Estimated by a model fitted to DFT

With estimated r2SCAN+rVV10, we obtain for the Ta(110)–Sn-terminated CaSnO3(010) (orthorhombic perovskite structure) interface (remark: this method failed a lab check: a work of adhesion's change between two substrates) a separation work of 3.97 J/m^2.

Calculations on Cmcm Hf3AlN(021) on P-3m1 Co2AlSi2(0001) with estimated r2SCAN+rVV10 yield an ideal work of separation (W_sep) of 3.86 J/m^2.

With estimated r2SCAN+rVV10, we obtain for the Fm-3m DyH2(110)/P2_1/c NdS2(100) interface (remark: this method failed a lab check: work of separation) an ideal work of separation (W_sep) of 1.15 J/m^2.

Calculations on the Cmcm YGe3(010)/Cmc2_1 Gd3GaO6(110) interface with estimated r2SCAN+rVV10 (remark: this method failed a lab check: work of separation) yield an ideal work of separation (W_sep) of 1.5 J/m^2.

With estimated r2SCAN+rVV10, we obtain for the Fm-3m Au(111)/Fm-3m Pb(111) interface an ideal work of separation (W_sep) of 1.73 J/m^2.

With estimated r2SCAN+rVV10, we obtain for P63/mmc La(0001) on I4/mmm TiAl3(001) an ideal work of separation (W_sep) of 2.49 J/m^2.

Calculations on P4/mmm FePt(100) on P-4m2 Si3Ge(110) [diamond structure (100)] with estimated r2SCAN+rVV10 (remark: this method failed a lab check: work of separation) yield an ideal work of separation (W_sep) of 3.47 J/m^2.

Calculations on the Pna2_1 ZnCl2(010)/I4/mcm RbN3(101) interface with estimated r2SCAN+rVV10 yield an ideal work of separation (W_sep) of 0.56 J/m^2.

With estimated r2SCAN+rVV10, we obtain for the Pb(111)–Nb2C(0001) (anti-CdI2 structure) interface (remark: this method has passed no lab check, and failed one on pairs that react) a separation work of 2.65 J/m^2.

With estimated r2SCAN+rVV10, we obtain for the P-3m1 La2O3(0001)/P2_1 Te2O5(100) interface an ideal work of separation (W_sep) of 1.23 J/m^2.

Calculations on the Pm-3m SrTl(110)/F-43m CdS(100) interface with estimated r2SCAN+rVV10 (remark: this method failed a lab check: work of separation) yield an ideal work of separation (W_sep) of 1.33 J/m^2.

With estimated r2SCAN+rVV10, we obtain for P4/mmm MnGa(001) on F-43m GaSb(100) (remark: this method failed a lab check: work of separation) an ideal work of separation (W_sep) of 2.24 J/m^2.

With estimated r2SCAN+rVV10, we obtain for the F-43m BeS(100)/P6_3/mmc InSe(0001) interface an ideal work of separation (W_sep) of 0.34 J/m^2.

Calculations on P42/mnm MoO2(100) on P-62m Pd2Ge(10-10) with estimated r2SCAN+rVV10 yield an ideal work of separation (W_sep) of 1.09 J/m^2.

With estimated r2SCAN+rVV10, we obtain for the P6_3/mmc Cr2AlC(0001)/P6_3/mmc Pt2Si3(0001) interface an ideal work of separation (W_sep) of 4.29 J/m^2.

Calculations on Fm-3m NdTe(100) on P-3m1 La2O2S(01-11) with estimated r2SCAN+rVV10 (remark: this method failed a lab check: work of separation) yield an ideal work of separation (W_sep) of 0.67 J/m^2.

With estimated r2SCAN+rVV10, we obtain for Fm-3m AcH2(111) on Pnma Pt3Ge2(001) an ideal work of separation (W_sep) of 1.89 J/m^2.

With estimated r2SCAN+rVV10, we obtain for Fm-3m ZrN(100) on P4/nmm ZrSiS(001) an ideal work of separation (W_sep) of 1.43 J/m^2.

With estimated r2SCAN+rVV10, we obtain for the I-4 Ti3Ge(101)/Pbcn CaNb2O6(100) interface (remark: this method failed a lab check: work of separation) an ideal work of separation (W_sep) of 1.36 J/m^2.

With estimated r2SCAN+rVV10, we obtain for the Fd-3m YNi2(111)/Fd-3m Pd13Te3(111) interface an ideal work of separation (W_sep) of 4.17 J/m^2.

Calculations on the Pm-3m ScRh3(111)/P6/mmm LaCu2(0001) interface with estimated r2SCAN+rVV10 yield an ideal work of separation (W_sep) of 3.3 J/m^2.

Calculations on the Pm-3m ScPt(110)/Pnma LaRhO3(001) interface with estimated r2SCAN+rVV10 (remark: this method failed a lab check: work of separation) yield an ideal work of separation (W_sep) of 3.44 J/m^2.

With estimated r2SCAN+rVV10, we obtain for the Fd-3m LaRh2(111)/P-3m1 MgAl2C2(0001) interface (remark: this method failed a lab check: work of separation) an ideal work of separation (W_sep) of 2.14 J/m^2.

Calculations on Fd-3m LaNi2(100) on P63/mmc Ti(10-11) with estimated r2SCAN+rVV10 yield an ideal work of separation (W_sep) of 3.5 J/m^2.

Calculations on the R-3m PtCoO2(11-20)/Pmn2_1 WTe2(001) interface with estimated r2SCAN+rVV10 yield an ideal work of separation (W_sep) of 0.97 J/m^2.

Calculations on the P-3m1 Ag2F(10-10)/C2/c BiO2(111) interface with estimated r2SCAN+rVV10 (remark: this method failed a lab check: work of separation) yield an ideal work of separation (W_sep) of 1.18 J/m^2.

Calculations on the Fm-3m Co2MnAl(100)/Pnma YCuS2(100) interface with estimated r2SCAN+rVV10 (remark: this method failed a lab check: work of separation) yield an ideal work of separation (W_sep) of 1.63 J/m^2.

Calculations on the Fm-3m ScS(100)/P4/nmm NdOCl(001) interface with estimated r2SCAN+rVV10 (remark: this method failed a lab check: work of separation) yield an ideal work of separation (W_sep) of 0.41 J/m^2.

Calculations on the P6_3/mmc Zr3Al3C5(0001)/Fd-3m LaMg2(111) interface with estimated r2SCAN+rVV10 yield an ideal work of separation (W_sep) of 2.14 J/m^2.

Calculations on the Pm-3m LaMg(100)/Fm-3m Cu(110) interface with estimated r2SCAN+rVV10 yield an ideal work of separation (W_sep) of 2.55 J/m^2.

Calculations on the R-3m LiPb(10-11)/R3m KBrO3(11-20) interface with estimated r2SCAN+rVV10 (remark: this method failed a lab check: work of separation) yield an ideal work of separation (W_sep) of 1.01 J/m^2.

With estimated r2SCAN+rVV10, we obtain for the Im-3m Li(111)/Pm-3n Nb3Te(111) interface an ideal work of separation (W_sep) of 1.92 J/m^2.